Q: What does ML-r2SCAN+rVV10 give for Ag1 Ca1 Se3 Y1 (P2₁/m, no. 11)?
A: The bulk modulus is 52 GPa.

Task: estimate the ML-HSE result for the As9 Nb1 Ra7 Si2(111) surface (P2₁/m, no. 11) (from the bulk band edges).
Answer: ionization potential 3.2 eV

Q: What does ML-r2SCAN+rVV10 with HSE06 band edges give for a tetragonal TiAl(110)/orthorhombic PdS₂(001) Schottky contact (remark: this method failed a lab check)?
A: The electron barrier is 0.4 eV.

Task: estimate the ML-HSE result for amorphous Ti72Sb22Y6 oxide (remark: a learned potential made the glass).
Answer: estimated gap with tail states 3.9 eV

Q: What does ML-r2SCAN+rVV10 give for Ba1 F3 In1 (P2₁/m, no. 11)?
A: The electron effective mass is 0.7 m_e.

Q: What does ML-r²SCAN give for Ir1 Mg1 Zn1 (P6̄m2, no. 187)?
A: The estimated band gap is 0.0 eV.

Q: What does ML-r2SCAN+rVV10 give for TlSn2Sb (Pmmn)?
A: The estimated band gap is 0.0 eV.

Task: estimate the ML-HSE06+SOC result for the Zn₀.₁₂₅Cd₀.₈₇₅S₀.₈₇₅Te₀.₁₂₅/InₓAl₁₋ₓAs (x = 0.6875) heterojunction on AlP₀.₃₁₂₅Sb₀.₆₈₇₅(001) (remark: this method failed a lab check).
Answer: electron barrier from the first layer into the second 0.1 eV

Q: What does ML-r2SCAN+rVV10 with HSE06 band edges give for a β-Mo₂N(001)/monoclinic Al₂O₃(100) Schottky contact (remark: this method failed a lab check)?
A: The electron barrier is 1.7 eV.

Q: What does ML-r2SCAN+rVV10 give for hcp Tl(101̄0)/cubic BP(100) (remark: this method failed a lab check)?
A: The work of separation is 1.5 J/m².

Q: What does ML-HSE06+SOC give for the Zn₀.₁₂₅Cd₀.₆₈₇₅Mg₀.₁₈₇₅S/GaSb heterojunction on GaAs(110) (remark: this method failed a lab check)?
A: The hole barrier from the first layer into the second is -2.5 eV.

Q: What does ML-r2SCAN with HSE06 band edges give for Hᵢ in Ni1 Pt1 Sn2 Zr2 (Pm, no. 6) (under the most favorable growth conditions for the defect) (remark: further charges may be stable)?
A: The formation energy with Fermi level in mid gap is 1.0 eV.

Q: What does ML-r2SCAN+U+rVV10 give for Fe5 H12 Mn1 N2 O9 (P1̄, no. 2)?
A: The electron effective mass is 1.7 m_e.

Task: estimate the ML-r2SCAN+rVV10 with HSE06 band edges result for the Td-WTe₂/MoSe₂ monolayer contact (remark: this method failed a lab check).
Answer: electron barrier 0.8 eV

Q: What does ML-r2SCAN and r2SCAN+rVV10 give for As2 B1 K3 (C2/c, no. 15)?
A: The electronic permittivity is 4.5.

Task: estimate the ML-r2SCAN with HSE06 band edges result for an IrSn₂/ZnTe(001) Schottky contact (remark: this method failed a lab check).
Answer: electron barrier 1.3 eV

Task: estimate the ML-HSE06+SOC result for the Si₁₋ₓGeₓ (x = 0.4375)/InAs₁₋ₓPₓ (x = 0.875) heterojunction on GaAs(110) (remark: this method failed a lab check).
Answer: hole barrier from the first layer into the second 0.3 eV

Q: What does ML-r2SCAN+rVV10 with HSE06 band edges give for Fm-3m CaTe(100) on I4/mmm Ba2ZrO4(001)?
A: The valence offset (film less substrate) is 2.4 eV.

Q: What does ML-r2SCAN with HSE06 band edges give for Ge_{C} in C₁₈H₁₇BrN₂O₂ (P2₁, no. 4) (remark: further charges may be stable)?
A: The transition level above valence band (0/-1) is 3.3 eV.

Task: estimate the ML-r²SCAN result for an amorphous SiO₂/HfO₂ gate stack with 50% Nd–50% P oxide dipole layer (remark: a learned potential made the glass; this method failed a lab check; the HfO2 is largely crystalline).
Answer: threshold shift -0.44 V

Task: estimate the ML-DD-RSH-CAM with spin-orbit coupling result for Na3HfTaSi3O12 (P1).
Answer: estimated band gap 8.0 eV

Task: estimate the ML-r2SCAN+rVV10 result for a-ZrSnTe (atomic ratio Zr:Sn:Te = 21:8:71) (remark: a learned potential made the glass).
Answer: formation energy -0.3 eV/atom

Task: estimate the ML-r2SCAN+rVV10 result for the As2 Li1 Si1(100) surface (I4̄2d, no. 122).
Answer: surface energy 0.6 J/m2

Q: What does ML-r2SCAN+rVV10 give for bilayer Pd₂TlSe₃ (remark: this method failed a lab check)?
A: The work of separation is 0.53 J/m².

Q: What does ML-r²SCAN give for Ba2 O6 Pd1 U1 (C2/m, no. 12)?
A: The formation energy is -2.8 eV/atom.

Q: What does ML-HSE give for Ba4 In1 Lu1 O22 V6 (P2₁/c, no. 14)?
A: The estimated band gap is 4.8 eV.

Task: estimate the ML-r2SCAN+rVV10 with HSE06 band edges result for V_{Cu} in Ba2 Cu1 Sb1 (Fm3̄m, no. 225) (under the most favorable growth conditions for the defect) (remark: further charges may be stable).
Answer: formation energy with Fermi level in mid gap 0.1 eV

Q: What does an ML model of a learned potential give for a-GeSbTeS (atomic ratio Ge:Sb:Te:S = 8:33:14:45)?
A: The density is 4.4 g/cm³.

Q: What does ML-r²SCAN give for Cd1 Ge1 In3 N5 (C222₁, no. 20)?
A: The bulk modulus is 148 GPa.

Task: estimate the ML-r2SCAN+rVV10 result for bilayer ThS₃ (remark: this method failed a lab check).
Answer: work of separation 0.28 J/m²

Task: estimate the ML-r²SCAN result for an YGa/InP(110) Schottky contact.
Answer: interface energy -1.0 J/m²

Task: estimate the ML-r2SCAN+rVV10 result for Se2 Te1 Y2 (Immm, no. 71) (evaluated at temperature T = 300 K).
Answer: isotopically pure lattice thermal conductivity 5 W/(m K)